Estimates, from a fitted model

# ML-estimated band gap energy [electron volts]; ML-estimated energy of formation [eV/atom]; ML-estimated bulk modulus [gigapascals]; ML-estimated melting temperature [K]; ML-estimated tensile modulus [GPa]
CsPd, 1.75, -0.08, 19, 800, 18.7
Zn(HS)2, 4.33, -0.52, 22, 730, 31.9
KBaAsS₃, 2.70, -1.35, 22, 1000, 30.8
BiGaWO₆, 3.25, -1.94, 130, 1400, 154
Ba0.2Ca0.8H2O2, 6.19, -2.03, 33, 980, 50
Na₀.₀₈Li₀.₉₂EuSb, 0.75, -1.06, 34, 1400, 61
Cu2Cd0.7Zn0.3GeTe4, 0.80, -0.24, 53, 950, 56
Ti0.94Zr0.06BrO (Pmmn), 1.92, -2.50, 32, 1400, 61
Ca₂BeGe₂O₇, 5.57, -2.72, 100, 1700, 82
LiSm(SeO₃)₂, 4.75, -1.99, 51, 1100, 65
Mg2Sn0.9Si0.1Se4, 1.83, -1.02, 43, 1300, 55
Al7InO12, 6.46, -3.24, 200, 2100, 286
BaHo₂Ru₃O₁₀, 0.32, -2.35, 170, 1800, 188
Al₀.₉In₀.₁P₀.₁₁₃Sb₀.₈₈₇, 1.49, -0.29, 58, 1200, 74
KB₂SbSe₆, 1.97, -0.46, 18, 800, 23.7
Rb₃B₆ClO₁₀, 6.84, -2.62, 55, 1100, 80